# Surrogate-model predictions for known or invented materials (not calculations)

Calculations on a (001)-oriented C18H20O4 surface (space group P-1, triclinic) (from the bulk band edges) with ML-HSE06 hybrid DFT yield a VBM depth below vacuum of 5.7 eV.

Calculations on a (2-1-13)-oriented Al2C2Sr surface (space group R-3, rhombohedral) (from the bulk band edges) with ML-r2SCAN meta-GGA yield a VBM depth below vacuum of 3.1 eV.

With ML-HSE06 hybrid DFT, we obtain for a (010)-oriented K4P2Sr6·6H2O surface (space group P2_1/c, monoclinic) (from the bulk band edges) a VBM depth below vacuum of 3.4 eV.

Calculations on a (11-1)-oriented Cu2HfSSeTe surface (space group C2/m, monoclinic) (from the bulk band edges) with ML-HSE06 hybrid DFT yield a VBM depth below vacuum of 5.1 eV.

Calculations on a (10-11)-oriented As2Ca2In2MgTe2 surface (space group P6_3/mmc, hexagonal) (from the bulk band edges) with ML-r2SCAN meta-GGA yield a VBM depth below vacuum of 3.6 eV.

With ML-r2SCAN+rVV10, we obtain for a (010)-oriented S4SnZr surface (space group Pmn2_1, orthorhombic) (from the bulk band edges) a VBM depth below vacuum of 6.7 eV.

Calculations on a (110)-oriented HgP2 surface (space group Pna2_1, orthorhombic) (from the bulk band edges) with ML-r2SCAN meta-GGA yield a VBM depth below vacuum of 5.0 eV.

With ML-r2SCAN+U, we obtain for the (11-23) surface of Sn5Sb2O12 (space group R-3m) (from the bulk band edges) a VBM depth below vacuum of 5.5 eV.